Estimated by a model fitted to DFT

estimated r2SCAN+rVV10 predicts that Fm-3m Co2MnSi(111) on Cmcm HfTe5(010) has a work of interfacial separation of 1.9 J/m^2.

estimated r2SCAN+rVV10 predicts that orthorhombic BaZnOS (001)/cubic CsBr (110) has a work of interfacial separation of 0.3 J/m^2.

estimated r2SCAN+rVV10 predicts that hexagonal TiB2 (0001)/Fe2P-type Pd2Si (0001) has a work of interfacial separation of 4.3 J/m^2.

estimated r2SCAN+rVV10 predicts that Cmcm YGe(111) on Fm-3m Li2O(111) (remark: this method failed a lab check: work of separation) has a work of interfacial separation of 0.7 J/m^2.

estimated r2SCAN+rVV10 gives tetragonal TiAl (001)/trigonal SrMg2As2 (10-11) (remark: this method failed a lab check: work of separation) a work of interfacial separation of 1.6 J/m^2.

estimated r2SCAN+rVV10 gives Au(001) on BaF2(111) (fluorite structure) (remark: this method failed a lab check: a work of adhesion's change between two substrates) a work of separation (WoS) of 0.5 J/m^2.

estimated r2SCAN+rVV10 gives Fd-3m LaRu2(100) on Fd-3m YPt2(100) a work of interfacial separation of 4.1 J/m^2.

estimated r2SCAN+rVV10 gives a Zr (0001)/Mo2N (001) stack (remark: this method has passed no lab check, and failed one on pairs that react) a work of separation (WoS) of 4.3 J/m^2.

estimated r2SCAN+rVV10 predicts that cubic YN (100)/cubic ZnS (100) has a work of interfacial separation of 1.2 J/m^2.

estimated r2SCAN+rVV10 predicts that P63/mcm Hf5Si3(10-11) on Fm-3m Al(110) has a work of interfacial separation of 3 J/m^2.

estimated r2SCAN+rVV10 gives orthorhombic Cu2SnTe3 (010)/trigonal HfTe2 (0001) a work of interfacial separation of 0.2 J/m^2.

estimated r2SCAN+rVV10 predicts that C2/m Sr2Ru3O10(10-1) on Fm-3m Co2MnGe(100) has a work of interfacial separation of 3.8 J/m^2.

estimated r2SCAN+rVV10 predicts that cubic RuS2 (100)/cubic CdSe (110) has a work of interfacial separation of 0.5 J/m^2.

estimated r2SCAN+rVV10 predicts that trigonal TiSe2 (0001)/CrB-type TaB (010) has a work of interfacial separation of 2.5 J/m^2.

estimated r2SCAN+rVV10 predicts that α-Ti3SiC2 (10-12)/tetragonal Mo2N (001) has a work of interfacial separation of 3.9 J/m^2.

estimated r2SCAN+rVV10 predicts that fluorite-type PtIn2 (110)/tetragonal BaSrTi2O6 (100) [perovskite (110)] (remark: this method failed a lab check: work of separation) has a work of interfacial separation of 0.9 J/m^2.